Predictions of a model fitted to DFT for known or invented materials (not first-principles results)

crystal & symmetry & case & theory & remark & result \\
\hline
Nb7 S1 Se2 & I-42m & - & ML-r²SCAN+rVV10 & - & formation energy -0.56 eV/atom \\
Cs1 Na1 Te1 & P4/nmm & calculated at 300 K & ML-r²SCAN+rVV10 & - & isotopically pure lattice thermal conductivity 1.36 W/(m K) \\
InxGa1−xAs (x = 0.8125)/In0.6875Al0.125Ga0.1875As heterostructure on a (001) AlP substrate & - & - & ML-HSE06+SOC & this method failed a lab check & electron barrier from the first layer into the second 0.17 eV \\
Be1 Na2 Se4 Si1 & I-4 & - & ML-DFT-r2SCAN & - & mean lattice thermal conductivity with one isotope of each element at 300 K by the Boltzmann equation in r2SCAN 1.01 W/(m K) \\
zirconia with a largely disordered Zr3Zn overlayer & - & - & ML-DFT-r2SCAN & a learned potential made the glass; this method failed a lab check & effective work function 3.65 eV \\
scandium monosilicide/cadmium telluride (110) stack & - & - & ML-DFT-r2SCAN & - & interface energy 0.06 J/m² \\
Ga1 O6 Sb1 Sr2 & I4/m & Sm dopant on a Sr site, at the allowed chemical potentials that minimize its formation energy & ML-r²SCAN with HSE06 band edges & further charges may be stable & formation energy with Fermi level in mid gap -0.65 eV \\
indium arsenide/GaAs1−xPx (x = 0.1875) heterostructure on a (001) GaSb substrate & - & - & ML-HSE06+SOC & this method failed a lab check & electron barrier from the first layer into the second 0.25 eV \\